Rough figures, taken from calculations and perturbed at random.

The approximate PBE0 (3−/−) level relative to the valence band maximum for Li on Zn's site next to a vacancy of Ga in InGaZnO4 (P2/m, an ordered alloy) (remark: the host may rearrange around Li_Zn–v_Ga(-1); Li_Zn–v_Ga(-3) can rearrange into a lower defect; Li_Zn–v_Ga can rearrange into a lower defect) is about 2.8 eV.
The approximate hybrid DFT (HSE06) data give the (0/+) level relative to the valence band maximum for a Li–F defect pair (Li_Zn–Fᵢ) in indium gallium zinc oxide (InGaZnO₄) (P2/m, ordered arrangement of the alloy atoms) (remark: Li_Zn–F_i(0) can rearrange into a lower defect; Li_Zn–F_i can rearrange into a lower defect) as about 0.5 eV.
Approximate hybrid DFT (HSE06) predicts the (0/+) level relative to the valence band maximum for B on Si's site next to Te on Si's site in diamond cubic Si (Fd-3m) to be about 1.19 eV.
For a system consisting of a Ta atom occupying a Hf lattice site (Ta_Hf) in monoclinic HfO₂, the approximate PBE0 (0/+) level relative to the valence band maximum is about 4.88 eV.
For a system consisting of a F–vacancy defect pair (F_O–V_O) in sapphire (Al₂O₃) (remark: F_O–v_O(-2) has rearranged away from the named sites; at or just beyond a band edge in HSE06), the approximate PBE0 (3−/2−) level relative to the valence band maximum is 8.9 eV.
The (−/0) level relative to the valence band maximum for a Mg atom occupying an Al lattice site (Mg_Al) in corundum (Al₂O₃), according to approximate hybrid DFT (HSE06), is 0.71 eV.
The approximate DFT (r2SCAN) value of the (+/2+) level relative to the valence band maximum for an Au–Ga defect pair (Au_Si–Ga_Si) in diamond cubic Si (Fd3̄m) (remark: at or just beyond a band edge in HSE06) is -0.63 eV.
With the approximate hybrid DFT (HSE06) functional, the (0/+) level relative to the valence band maximum for a B–Zn defect pair (B_Si–Zn_Si) in diamond cubic Si (Fd3̄m) (remark: at or just beyond a band edge in HSE06) works out to about 0.13 eV.
Property: (3−/2−) level relative to the valence band maximum; system: a C–vacancy defect pair (C_Si–V_Si) in 4H-SiC (remark: C_Si–v_Si can rearrange into a lower defect); approximate hybrid DFT (HSE06) value: 2.71 eV.
Result for a F–Ti defect pair (F_O–Ti_Hf) in hafnium zirconium oxide (HfZrO₄) (Pc, ordered arrangement of the alloy atoms), approximate DFT (r2SCAN) level, (−/0) level relative to the valence band maximum: 3.47 eV.
The approximate DFT (r2SCAN) result for the (+/2+) level relative to the valence band maximum of a divacancy (V2) (V_C–V_C) in cubic diamond (C) is about -0.8 eV.
Evaluating the (4−/−) level relative to the valence band maximum for a Si vacancy (V_Si) in HfSiO₄ (I4₁/amd) (remark: v_Si(-4) may not be converged; v_Si can rearrange into a lower defect) with approximate DFT (r2SCAN) gives about 1.8 eV.
According to approximate DFT (r2SCAN), the (3−/2−) level relative to the valence band maximum for a Ba–Ti defect pair (Ba_Hf–Ti_Hf) in monoclinic HfO₂ (P2₁/c) equals 3.6 eV.
Within approximate PBE0, the (3−/−) level relative to the valence band maximum for a Ca–vacancy defect pair (Ca_Y–V_Y) in cubic Y₂O₃ (remark: the host may rearrange around Ca_Y–v_Y(-1)) comes to about 2.76 eV.
Here the (0/+) level relative to the valence band maximum for B on Si's site next to La on Hf's site in HfSiO4 (I41/amd) (remark: the host may rearrange around B_Si–La_Hf(+1)) is given by approximate PBE0 as about 0.79 eV.
For reference, the approximate hybrid DFT (HSE06) (−/0) level relative to the valence band maximum for a Sn–C defect pair (Sn_C–Cᵢ) in C (Fd3̄m) (remark: Sn_C–C_i(0) may not be converged; Sn_C–C_i(-1) may not be converged) is 3.0 eV.
Applied to an Al–Mg defect pair (Al_Si–Mg_Si) in α-quartz SiO₂ (remark: the host may rearrange around Al_Si–Mg_Si(+2); the host may rearrange around Al_Si–Mg_Si(+1)), approximate PBE0 gives the (+/2+) level relative to the valence band maximum as 0.81 eV.
